Approximate values from a learned model for materials that may not exist (not first-principles results)

| formula | space group | method | maximum ρλ over the transport axes [×10⁻¹⁶ Ω m²] |
|---|---|---|---|
| hexagonal CaNi4Mg6 | P-6m2 | ML-DFT-r2SCAN | 18.0 |
| tetragonal Nb12VCu2Ni | I4/mmm | ML-DFT-r2SCAN | 13.6 |
| LaIrAuGe2 | P4/nmm | ML-DFT-r2SCAN | 32.5 |
| V4MoSn | P4/mmm | ML-DFT-r2SCAN | 60 |
| Mg3Sc6ZnSiPd9 | Amm2 | ML-DFT-r2SCAN | 21.9 |
| tetragonal Ba7Ta2Al3Bi14Rh7 | P4/nmm | ML-DFT-r2SCAN | 244 |
| orthorhombic YAu | Cmcm | ML-DFT-r2SCAN | 20.2 |
| monoclinic Y4PSnSe2 | P2/m | ML-r2SCAN+rVV10 | 30.1 |
| orthorhombic NiMnRuPd | Pmmm | ML-DFT-r2SCAN | 15.3 |
| MgVSi7Pd5Ru8 | Pm | ML-DFT-r2SCAN | 62 |
| tetragonal Ti2GaFe5 | P4/mmm | ML-DFT-r2SCAN | 14.8 |
| monoclinic Mg4Co2Cu5 | P2/m | ML-DFT-r2SCAN | 20.2 |
| rhombohedral Sn3S4 | R-3m | ML-r2SCAN+rVV10 | 78 |
| hexagonal SrAg2Au3 | P6/mmm | ML-DFT-r2SCAN | 16.4 |
| rhombohedral Ti2In2N | R-3m | ML-r2SCAN+rVV10 | 33.0 |
| trigonal YHf3PtSeS3 | P3m1 | ML-DFT-r2SCAN | 67 |
| Y5Al6Zn4GaSi3 | P4/mmm | ML-DFT-r2SCAN | 37.7 |
| orthorhombic La3IrSe2 | Fddd | ML-r2SCAN+rVV10 | 54 |
| monoclinic Zr3Ni4Ga2 | C2/m | ML-DFT-r2SCAN | 22.9 |
| orthorhombic SrPd2S2 | Ibam | ML-DFT-r2SCAN | 49.8 |
| BaMgAlSnPt4 | P-6m2 | ML-DFT-r2SCAN | 36.8 |
| tetragonal NbIr6Au7 | I-4m2 | ML-DFT-r2SCAN | 30.1 |
| PbCu2BS4 | I-42m | ML-DFT-r2SCAN | 45.4 |
| hexagonal Ba2La4Sb3Si | P-6m2 | ML-DFT-r2SCAN | 115 |